Approximate values from a learned model:

When two-layer NbFeTe4 is calculated with ML-r2SCAN+rVV10 (remark: this method failed a lab check), the work of separation is 0.36 J/m². We ran ML-r2SCAN+rVV10 on bilayer TaRuTe4 (remark: this method failed a lab check) and found that its work of separation is 0.36 J/m². When two-layer Pt2TlSe3 is calculated with ML-r2SCAN+rVV10 (remark: this method failed a lab check), the work of separation is 0.48 J/m². We ran ML-r2SCAN+rVV10 on two-layer CaB2O2H10 (remark: this method failed a lab check) and found that its work of separation is 0.30 J/m². We ran ML-r2SCAN+rVV10 on two-layer AuSe (remark: this method failed a lab check) and found that its work of separation is 0.40 J/m². When two-layer Ni2Co3Te5 is calculated with ML-r2SCAN+rVV10 (remark: this method failed a lab check), the work of separation is 0.46 J/m². We ran ML-r2SCAN+rVV10 on two-layer VSe2Br2 (remark: this method failed a lab check) and found that its work of separation is 0.23 J/m². We ran ML-r2SCAN+rVV10 on two-layer SrThI6 (remark: this method failed a lab check) and found that its work of separation is 0.27 J/m². When two-layer In2Cl5 is calculated with ML-r2SCAN+rVV10 (remark: this method failed a lab check), the work of separation is 0.20 J/m². We ran ML-r2SCAN+rVV10 on two-layer ReCu2S4 (remark: this method failed a lab check) and found that its work of separation is 0.32 J/m². We ran ML-r2SCAN+rVV10 on two-layer CaBi2O4 (remark: this method failed a lab check) and found that its work of separation is 0.36 J/m². We ran ML-r2SCAN+rVV10 on two-layer CrPSe3 (remark: this method failed a lab check) and found that its work of separation is 0.29 J/m².